Surrogate-model predictions

{"compound": "monoclinic HfO2", "space_group": "P21/c, #14", "system": "K at an interstitial site adjacent to Sr replacing Hf", "method": "ML-predicted DFT-HSE06", "remark": "shallow levels aren't counted", "transition level above valence band (+2/+1) [eV]": 0.31}
{"compound": "4H-SiC", "space_group": "P63mc, #186", "system": "Pt replacing Si adjacent to Cl replacing Si", "method": "ML-DFT-HSE06", "remark": "shallow levels aren't counted", "transition level above valence band (0/-1) [eV]": 2.16}